Predictions of a model fitted to DFT for known or invented materials:

formula; symmetry; system; theory; remark; formation energy with the Fermi level at midgap [eV]
monoclinic YSc3Se6; No. 11; nitrogen on the selenium site, in the growth environment that most promotes this defect; ML-r2SCAN+rVV10 with HSE06 band edges; further charges may be stable; 1.29
trigonal Mg4Nb2O9; No. 165; hydrogen in an interstitial position, in the growth environment that most promotes this defect; ML-r2SCAN with HSE06 band edges; further charges may be stable; 0.54